- Al3Sc (111) on Mg2SiO4 (100): ML-r2SCAN+rVV10 (remark: this method failed a lab check) interface separation energy 0.94 J/m²
- CuAu(101) on NiGe(011) (MnP structure): ML-r2SCAN+rVV10 (remark: this method failed a lab check) interface separation energy 2.21 J/m²
- Ga (010) on Ca-terminated CaSnO3 (010): ML-r2SCAN+rVV10 (remark: this method failed a lab check) interface separation energy 0.93 J/m²
- RuAl(110) on BeAl2O4(101) (olivine structure): ML-r2SCAN+rVV10 (remark: this method failed a lab check) interface separation energy 1.49 J/m²
- In (101) on Ta2Si (101): ML-r2SCAN+rVV10 (remark: this method failed a lab check) interface separation energy 2.46 J/m²
- Ta (110) on BeAl2O4 (100): ML-r2SCAN+rVV10 (remark: this method failed a lab check) interface separation energy 2.05 J/m²
- Ti (0001) on WO3 (−101): ML-r2SCAN+rVV10 (remark: this method failed a lab check) interface separation energy 3.85 J/m²
- CuZn (110) on rutile-type GeO2 (110): ML-r2SCAN+rVV10 (remark: this method failed a lab check) interface separation energy 1.20 J/m²
- Ta(110) on HfN(001) (rock salt structure): ML-r2SCAN+rVV10 (remark: this method failed a lab check) interface separation energy 3.42 J/m²
- Cu (111) on BeO (11−20): ML-r2SCAN+rVV10 (remark: this method failed a lab check) interface separation energy 0.64 J/m²
- W (110) on TiB (210): ML-r2SCAN+rVV10 (remark: this method failed a lab check) interface separation energy 5.08 J/m²
- Mo (110) on BaWO4 (001): ML-r2SCAN+rVV10 (remark: this method failed a lab check) interface separation energy 1.26 J/m²
- Ni (001) on TaN-terminated Ta2N (11−21): ML-r2SCAN+rVV10 (remark: this method failed a lab check) interface separation energy 4.56 J/m²
- Ir (111) on N-terminated Ta2N (11−21): ML-r2SCAN+rVV10 (remark: this method failed a lab check) interface separation energy 3.33 J/m²
- Bi (0001) on C49-type TiSi2 (010): ML-r2SCAN+rVV10 (remark: this method failed a lab check) interface separation energy 0.84 J/m²
- Cr (110) on NiSi2 (111): ML-r2SCAN+rVV10 (remark: this method failed a lab check) interface separation energy 3.51 J/m²
- Bi (0001) on Zr-terminated ZrB2 (0001): ML-r2SCAN+rVV10 (remark: this method failed a lab check) interface separation energy 1.79 J/m²
- Ti(0001) on ZrO2(001) (baddeleyite structure): ML-r2SCAN+rVV10 (remark: this method failed a lab check) interface separation energy 3.09 J/m²
- Co (0001) on Mo2C (111): ML-r2SCAN+rVV10 (remark: this method failed a lab check) interface separation energy 3.70 J/m²
- Cd (0001) on Zr-terminated SrZrO3 (101): ML-r2SCAN+rVV10 (remark: this method failed a lab check) interface separation energy 0.69 J/m²
- Mo (110) on Ta2O5 (110): ML-r2SCAN+rVV10 (remark: this method failed a lab check) interface separation energy 1.70 J/m²
- TiN (001) on Ga-terminated Ti2GaC (0001): ML-r2SCAN+rVV10 (remark: this method failed a lab check) interface separation energy 1.57 J/m²
- CuZn (110) on Ti-terminated Ti2SC (0001): ML-r2SCAN+rVV10 (remark: this method failed a lab check) interface separation energy 3.92 J/m²
- CoAl(110) on HfC(110) (rock salt structure): ML-r2SCAN+rVV10 (remark: this method failed a lab check) interface separation energy 4.07 J/m²
- Sn(100) on V-ended SrVO3(001) (cubic perovskite structure): ML-r2SCAN+rVV10 (remark: this method failed a lab check) interface separation energy 0.74 J/m²
- Sb (0001) on BeAl2O4 (100): ML-r2SCAN+rVV10 (remark: this method failed a lab check) interface separation energy 0.54 J/m²
- Ru (0001) on NiGe (011): ML-r2SCAN+rVV10 (remark: this method failed a lab check) interface separation energy 3.33 J/m²
- Sc (0001) on ThO2 (110): ML-r2SCAN+rVV10 (remark: this method failed a lab check) interface separation energy 1.72 J/m²
- Ag (001) on C-terminated MoC (0001): ML-r2SCAN+rVV10 (remark: this method failed a lab check) interface separation energy 2.71 J/m²
- Cd (0001) on AlN (10−10): ML-r2SCAN+rVV10 (remark: this method failed a lab check) interface separation energy 1.19 J/m²
- AgMg (110) on NbN (110): ML-r2SCAN+rVV10 (remark: this method failed a lab check) interface separation energy 2.31 J/m²
- Hf (0001) on Y2SiO5 (001): ML-r2SCAN+rVV10 (remark: this method failed a lab check) interface separation energy 1.65 J/m²